Machine-learning estimates, not calculations

Formula; Space group; Case; Theory; Remark; Result
gallium phosphide; -; (Cd_Ga + Ba_Ga) complex; ML-estimated HSE; -; binding energy (positive if bound) for Ba_Ga⁺¹ + Cd_Ga⁻¹ + h⁺ → (Ba_Ga–Cd_Ga)⁺¹ 0.55 eV
zircon (ZrSiO4); -; (H_i + Lu_Si) complex; ML-HSE; -; binding energy (positive if bound) for EF at midgap 0.83 eV
HfO2; Pca21; La on Hf's site next to W on Hf's site; ML-estimated HSE; -; binding energy (positive if bound) for neutral pair from neutral constituents 3.08 eV
baddeleyite (zirconia); -; (F_i + Ni_Zr) complex; ML-estimated HSE; -; binding energy (positive if bound) for EF at the CBM -0.09 eV
aluminum nitride; -; (H_i + P_Al) complex; surrogate HSE; shallow levels aren't counted; E(+1/−1) - E_VBM 4.43 eV
zinc oxide; -; vanadium interstitial defect next to zinc-site aluminum; ML-HSE; shallow levels aren't counted; E(+4/+3) - E_VBM 0.8 eV
α-quartz silica; -; (O_i + Na_i) complex; ML-predicted HSE; shallow levels aren't counted; E(+1/0) - E_VBM 2.76 eV
HfSiO4; I41/amd; Cl on O's site next to Ti on Si's site; ML-HSE; shallow levels aren't counted; E(+2/+1) - E_VBM 0.27 eV
silicon; -; (Fe_i + Se_Si) complex; ML-estimated HSE; -; binding energy (positive if bound) for Se_Si⁰ + Fe_i⁰ → (Se_Si–Fe_i)⁰ 0.57 eV
lanthanum oxide; P-3m1; Re_i migration, hexagonal, net charge 0; estimated r²SCAN; -; migration barrier 1.34 eV
indium phosphide; -; (Cu_i + C_P) complex; ML-estimated HSE; -; binding energy (positive if bound) for neutral pair from neutral constituents 1.93 eV
alpha-calcium fluoride; -; (Sb_Ca + La_Ca) complex; ML-HSE; shallow levels aren't counted; E(−1/−2) - E_VBM 8.24 eV